Note: every value here is a machine-learned estimate of the named method's result; none was calculated or measured. Some random noise has been added.

For Au(001) bonded to rutile-type SiO2(110) with boron at 0.42 monolayer coverage in between (remark: this method failed a lab check: a work of adhesion's change between two substrates), the relaxed work of separation (cost per unit area of detaching the film, with the impurity on the more favourable face) at the ML-r2SCAN+rVV10 level of theory is 1.2 J/m².
Checked the ML-DFT-r2SCAN relaxed work of separation (cost per unit area of detaching the film, with the impurity on the more favourable face) for ZrSiO4(100) coated with Co(0001), with 7.6 atoms/nm² of carbon at the boundary (remark: not checked against measurements) and got about 0.54 J/m².
In this work, the impurity-modified work of separation for B-terminated ZrB2(0001) covered first with 0.44 ML of aluminum and then with NiAl(110) (remark: not checked against measurements) at the ML-DFT-r2SCAN level is 2.5 J/m².
Method: ML-DFT-r2SCAN; property: separation energy per unit area (after relaxation, impurity kept on the side that minimizes the energy); structure: Al2SiO5(101) coated with Pt(111), with sulfur at 6.6 atoms per nm² at the boundary (remark: not checked against measurements); value: about 0.04 J/m².
Result for YF3(001) coated with Pb(001), with 8.4e14 chromium atoms per square centimetre at the boundary (remark: not checked against measurements), ML-DFT-r2SCAN level, relaxed interfacial work of separation: 0.5 J/m².
Within ML-DFT-r2SCAN, the relaxed separation work for Au(001) on bixbyite-type In2O3(110) with boron impurities at 6.9e14 cm⁻² trapped beneath the film (remark: not checked against measurements) comes to 1.3 J/m².
